K3As3O8 (Pmma, orthorhombic) | ML-r2SCAN+U, with HSE06's ε∞ | total (electronic + ionic) dielectric constant 7.1
Be27PoS26 (F-43m, cubic) | ML-DD-RSH-CAM with spin-orbit coupling | estimated E_gap 3.66 eV
amorphous silicon-boron-carbon-nitrogen (65 at.% Si, 6 at.% B, 23 at.% C and 6 at.% N, 2.530 g/cc) | ML-r2SCAN+rVV10 (remark: a learned potential made the glass) | per-atom formation energy 0.14 eV atom⁻¹
amorphous Si48Ba39Ti13 oxynitride with 24% N | ML-r2SCAN+rVV10 (remark: a learned potential made the glass) | Young's modulus 66 GPa